ML estimates (not first-principles results):

Crystal; Symmetry; Case; Method; Remark; Result
tetragonal Y5Sb3; P4/nmm, no. 129; (100)-oriented surface; ML-r²SCAN; -; work function φ 3.42 eV
monolayer PbI2 on Fe(110); -; -; ML-r2SCAN+rVV10 with HSE06 band edges; this method failed a lab check; barrier height ΦBn 0.66 eV